Machine-learning estimates, not calculations

{"formula": "Si", "case": "Ag_{Si}–Liᵢ center", "xc": "surrogate HSE06", "E_bind for neutral defects (> 0 is attractive) [eV]": 1.2}
{"formula": "monoclinic HfO₂", "case": "Te_{O}–Nᵢ center", "xc": "ML-predicted HSE06", "E_bind for (Te_{O}-Nᵢ) (q = +4) from Te_{O} (q = +2) + Nᵢ (q = +2) (> 0 is attractive) [eV]": 0.03}